Estimated by a model fitted to DFT

crystal  functional  remark  work per unit area to separate the interface into two free surfaces [J/m2]
Pt₂Ge₃ (100)/AgAlTe₂ (101)  ML-r2SCAN+rVV10  this method failed a lab check: work of separation  1.25
Pnma Ni2Si(001) on I4/mmm TiAl3(101)  ML-r2SCAN+rVV10  -  4.59
TiW (100) [bcc (100)]/hexagonal NbN (101̄0)  ML-r2SCAN+rVV10  -  3.73
Pm-3m AuZn(100) on Fm-3m Co2FeAl(100)  ML-r2SCAN+rVV10  -  3.81
CoGa₃ (100)/Sr₃Ti₂O₇ (001)  ML-r2SCAN+rVV10  this method failed a lab check: work of separation  0.95
P63/mmc Ru(10-10) on Pm-3m MgPd(111)  ML-r2SCAN+rVV10  -  3.5
Na (110)/CuAlTe₂ (110)  ML-r2SCAN+rVV10  this method failed a lab check: work of separation  0.89
TiRu (100)/LiO (101̄2)  ML-r2SCAN+rVV10  this method failed a lab check: work of separation  8.23
Be (101̄1)/Pd₃Sn (110)  ML-r2SCAN+rVV10  -  3.79
Tb (101̄0)/ScAs (100)  ML-r2SCAN+rVV10  -  1.98
Ta (111)/SrHg (100)  ML-r2SCAN+rVV10  -  2.51
TiAl (101)/Cu (100)  ML-r2SCAN+rVV10  -  3.7
ScPd₃ (110)/ZnGeAs₂ (110)  ML-r2SCAN+rVV10  this method failed a lab check: work of separation  2.48
NbIr₃ (110)/LaCuO₃ (101̄4)  ML-r2SCAN+rVV10  -  4.25
Mo₂GaC (0001)/Pd₃Te₂ (110)  ML-r2SCAN+rVV10  -  3.61
P4/nmm PaAs2(001) on P-3m1 Nd2O2Se(0001)  ML-r2SCAN+rVV10  this method failed a lab check: work of separation  1.02
CaCN₂ (011̄2)/Cs₂O (101̄4)  ML-r2SCAN+rVV10  -  0.56
InP (100)/ZnTe (110)  ML-r2SCAN+rVV10  -  0.6
hexagonal NbN (101̄2)/Zr₃Te (110)  ML-r2SCAN+rVV10  -  4.64
Ta (110)/SrSnO₃ (001)  ML-r2SCAN+rVV10  this method failed a lab check: work of separation  4.17
R-3c LaAlO3(11-20) on R-3m Sr3V2O8(01-12)  ML-r2SCAN+rVV10  -  1.29
Pm-3m PdCu3(110) on Fd-3m C(100)  ML-r2SCAN+rVV10  this method failed a lab check: work of separation  2.7
P63/mmc AuSn(10-11) on Fm-3m KCl(100)  ML-r2SCAN+rVV10  this method failed a lab check: work of separation  0.35
Na (100)/cubic HfO₂ (111)  ML-r2SCAN+rVV10  this method failed a lab check: work of separation  0.62